Estimates for ideal, clean interfaces

surrogate r²SCAN+rVV10 gives Pm-3m Cu3Au(111) on Pm-3m MgAg(110) a separation work of 2.6 J m⁻².
surrogate r²SCAN+rVV10 gives I4/mcm Ta2Ni(110) on P42/mnm TaO2(100) a separation work of 3.58 J m⁻².
surrogate r²SCAN+rVV10 gives a TaNi3(010) (Pmmn)/GaN(110) (F-43m) stack (remark: this method failed a lab check: work of separation) a separation work of 3.51 J m⁻².
surrogate r²SCAN+rVV10 gives a LaNi2(100) (Fd-3m)/IrO2(110) (P42/mnm) stack a separation work of 3.73 J m⁻².
surrogate r²SCAN+rVV10 gives a Cu(100) (Fm-3m)/Na2Te(111) (Fm-3m) stack (remark: this method failed a lab check: work of separation) a separation work of 0.67 J m⁻².
surrogate r²SCAN+rVV10 predicts that Pnma YCrO3(100) on Fd-3m Lu2Sn2O7(110) has a separation work of 1.49 J m⁻².
surrogate r²SCAN+rVV10 gives Pd(001) on TaN-ended TaN(11−21) (ε-TaN structure) (remark: this method has passed no lab check, and failed one on pairs that react) an ideal work of separation (W_sep) of 3.78 J m⁻².
surrogate r²SCAN+rVV10 predicts that a LaSn3(100) (Pm-3m)/ScAl3(100) (Pm-3m) stack has a separation work of 1.83 J m⁻².
surrogate r²SCAN+rVV10 gives Re(0001) on monazite-structured LaPO4(001) (remark: this method failed a lab check: a work of adhesion's change between two substrates) an ideal work of separation (W_sep) of 1.01 J m⁻².
surrogate r²SCAN+rVV10 gives a SrTl(100) (Pm-3m)/MgGeP2(001) (I-42d) stack (remark: this method failed a lab check: work of separation) a separation work of 2.28 J m⁻².
surrogate r²SCAN+rVV10 predicts that a ThSe(100) (Fm-3m)/Sr2TiO4(001) (I4/mmm) stack (remark: this method failed a lab check: work of separation) has a separation work of 0.91 J m⁻².
surrogate r²SCAN+rVV10 gives C2/m Ni3Sn4(100) on P63mc CdBr2(0001) [4H polytype] (remark: this method failed a lab check: work of separation) a separation work of 0.6 J m⁻².
surrogate r²SCAN+rVV10 gives a LaSb(100) (Fm-3m)/BaPd(010) (Cmcm) stack a separation work of 0.86 J m⁻².
surrogate r²SCAN+rVV10 gives a TeO3(10-11) (R-3c)/MgSb2O6(001) (P42/mnm) stack a separation work of 1.89 J m⁻².
surrogate r²SCAN+rVV10 predicts that Ir(001) on OsO2(101) (rutile structure) (remark: this method has passed no lab check, and failed one on pairs that react) has an ideal work of separation (W_sep) of 3.2 J m⁻².
surrogate r²SCAN+rVV10 gives P-6m2 ZrTe(10-10) on Pna21 ZnCl2(100) (remark: this method failed a lab check: work of separation) a separation work of 0.35 J m⁻².
surrogate r²SCAN+rVV10 gives a Nb5Si3(101) (I4/mcm)/NiSb2(010) (Pnnm) stack a separation work of 2.39 J m⁻².
surrogate r²SCAN+rVV10 predicts that a MgCu2(100) (Fd-3m)/Co(110) (Fm-3m) stack has a separation work of 3.21 J m⁻².
surrogate r²SCAN+rVV10 gives a Sb2Se3(100) (Pnma)/RbGeI3(100) (Pm-3m) stack a separation work of 0.28 J m⁻².
surrogate r²SCAN+rVV10 gives a BaZnF4(010) (Cmc21)/LaInO3(100) (Pnma) stack a separation work of 1.02 J m⁻².
surrogate r²SCAN+rVV10 gives a HfW2(110) (Fd-3m)/W2B(101) (I4/mcm) stack a separation work of 6.98 J m⁻².
surrogate r²SCAN+rVV10 predicts that P-3m1 CaI2(0001) on Cmc21 Bi2SiO5(100) has a separation work of 0.18 J m⁻².
surrogate r²SCAN+rVV10 predicts that an Al(110) (Fm-3m)/CuSe2(001) (Pnnm) stack has a separation work of 1.82 J m⁻².
surrogate r²SCAN+rVV10 predicts that Al3Sc(111) on PbWO4(101) (scheelite structure) (remark: this method failed a lab check: a work of adhesion's change between two substrates) has an ideal work of separation (W_sep) of 0.74 J m⁻².